Crystal & Space group & Theory & Birefringence Δn at 589 nm \\
\hline
Co5Zn4Te3O18 & C2/c, monoclinic & ML-r²SCAN+U shifted to the HSE06 gap & 0.053 \\
Pd3RuPt2F18 & P-1 & ML-r²SCAN+U+rVV10 shifted to the HSE06 gap & 0.38 \\
Rb2KTiCl6 & Immm & ML-r²SCAN+U+rVV10 shifted to the HSE06 gap & 0.0151 \\
AgRb2Br & P4/mmm, tetragonal & ML-r²SCAN shifted to the HSE06 gap + SOC & 0.42 \\
CaRb2H4 & I4/mmm, tetragonal & ML-r²SCAN shifted to the HSE06 gap & 0.0050 \\
NiBaIO6 & C2, monoclinic & ML-r²SCAN shifted to the HSE06 gap & 0.28 \\
kesterite SnBeCu2S4 & - & ML-r²SCAN+rVV10 shifted to the HSE06 gap & 0.134 \\
OsMgNa2O4 & P2/m, monoclinic & ML-r²SCAN shifted to the HSE06 gap & 0.73 \\
MgCu2SiTe4 & I-42m, tetragonal & ML-r²SCAN+rVV10 shifted to the HSE06 gap & 0.28 \\
HgNpO8Te2 & C2/m, monoclinic & ML-r²SCAN+rVV10 shifted to the HSE06 gap & 0.171 \\
U2K5O4F9 & C2/c, monoclinic & ML-r²SCAN shifted to the HSE06 gap + SOC & 0.105 \\
Li3AlW2O6(PO4)2 & P-1 & ML-r²SCAN shifted to the HSE06 gap & 0.130 \\